# Surrogate-model predictions for materials that may not exist

In2SiTe (P3c1, no. 158) was studied in ML-DFT (r2SCAN), where its rigidity modulus equals 22 GPa.